Estimates for ideal, clean interfaces

TiSi2 (010) (Cmcm) on an orthorhombic Pd7Se4 (100) substrate / ML-r2SCAN+rVV10 / work of separation: 3.3 J/m2
spinel MgSc2S4 (110) on a tetragonal BaMoO4 (101) substrate / ML-r2SCAN+rVV10 / work of separation: 0.63 J/m2